| crystal | symmetry | functional | mean electron effective mass [m_e] |
|---|---|---|---|
| VCrGe₂Bi₂O₁₀ | #42 | ML-r2SCAN+U | 2.42 |
| ReRaH₉ | #194 | ML-r²SCAN | 1.15 |
| CrMgRbCl₆ | #149 | ML-r2SCAN+U+rVV10 | 18.2 |
| AuLa₃O₆ | #36 | ML-r²SCAN | 3.2 |